Machine-learning estimates for known or invented materials (not first-principles results):

Ag3PS3(11-23) (R3c), from the bulk band edges by ML-DFT-HSE06 -> VBM depth below vacuum 5.70 eV
Zn3(BO3)(PO4) (P-6) by ML-r2SCAN, with HSE06's ε∞ -> static dielectric constant κ 8.5
Ge2Sb2Te5 (0001) [P-3m1] deposited on CuInSe2 (110) [I-42d] by ML-r2SCAN+rVV10 with HSE06 band edges -> VBO (Ge2Sb2Te5 − CuInSe2) 0.36 eV
amorphous Si72Al26Ta2 oxide by ML-DFT-r2SCAN (remark: a learned potential made the glass) -> ΔEf -2.94 eV atom⁻¹